Machine-learning estimates for real and hypothetical materials (not first-principles results)

1. Al2TiO5 [Pnnm]: ML-r2SCAN, quasi-harmonic to first order mean linear thermal expansion at 300 K by r2SCAN 6.9 10⁻⁶/K
2. Sc2Cr3FeF18 [Cmmm]: ML-r2SCAN+U mean electron mass 15.2 electron masses
3. amorphous SiO$_2$/HfO$_2$ with a mixed-oxide dipole layer (75% Pd, 25% Mg): ML-DFT-r2SCAN (remark: a learned potential made the glass; this method failed a lab check; the HfO2 is largely crystalline) threshold shift -0.379 V
4. Sc$_3$GaO$_6$ [Cmc2$_1$, no. 36]: ML-DFT-r2SCAN mean lattice thermal conductivity with one isotope of each element at 300 K by the Boltzmann equation in r2SCAN 4.5 W/(m K)